Neural-network predictions for real and hypothetical materials (not simulated directly)

ML-DFT-r2SCAN run on amorphous Ga54Mg35Sr11 oxide (remark: a learned potential made the glass) finished: predicted Eg (with band tails) = 3.32 eV
ML-DFT-HSE06 run on amorphous S16Se84 (remark: a learned potential made the glass) finished: predicted band gap Eg excluding band-tail states = 2.33 eV